Estimates for ideal, clean interfaces

## P-3m1 HfTe2(0001) on Fm-3m Ag(100)
ML-predicted r²SCAN+rVV10 results
work of interfacial separation: 0.86 J/m²

## NaBr(110) [Fm-3m] on AlInAs2(112) [P-4m2] [zincblende (110)]
ML-predicted r²SCAN+rVV10 results
work of interfacial separation: 0.66 J/m²